Machine-learning estimates, not calculations

film of NaCl-type PaN (100) on TiSi₂ (001) (Cmcm) | ML-r2SCAN+rVV10 | work of separation: 2.2 J/m²
film of monoclinic ScTaO₄ (010) on hexagonal BeO (101̄0) | ML-r2SCAN+rVV10 | work of separation: 1 J/m²